Surrogate-model predictions

Compound	Space group	Case	Functional	Result
Y2O3	Ia-3	interstitial Co carrying total charge +2, bixbyite	ML-r2SCAN	migration barrier 1.07 eV
SiC	-	Ti in interstitial configuration in charge state 0, 4H	ML-estimated r2SCAN	kinetic barrier to long-range diffusion 2.47 eV
GeO2	P3121	interstitial barium diffusion, α-quartz, charge +2	ML-predicted r2SCAN	migration barrier 0.41 eV
MgO	Fm-3m	P migration by the vacancy mechanism, rock-salt, on O's site, paired with a vacancy of O, charge +3	ML-estimated r2SCAN	rate-limiting migration barrier 2.51 eV